Estimates from a network trained on simulations for known or invented materials (not simulated directly):

- tetragonal Si2Bi2RuO9 [P4mm, No. 99]: ML-r²SCAN modulus of rigidity 61 GPa
- orthorhombic Y3Cu2Al9 [Immm, No. 71]: ML-r²SCAN modulus of rigidity 63 GPa
- CaPd2Ag [Fm-3m]: ML-r²SCAN modulus of rigidity 31.1 GPa
- Hf2CuGa3 [P3m1]: ML-r²SCAN modulus of rigidity 79 GPa
- orthorhombic Nb14RuIr [Cmmm, No. 65]: ML-r²SCAN modulus of rigidity 57 GPa
- trigonal FeTiSnO6 [P-31c, No. 163]: ML-r²SCAN modulus of rigidity 88 GPa
- monoclinic BaPa2Mn3Se6S3 [Cm, No. 8]: ML-r²SCAN modulus of rigidity 21.6 GPa
- orthorhombic Sn2O3 [Pmn2_1, No. 31]: ML-r²SCAN+rVV10 modulus of rigidity 31.5 GPa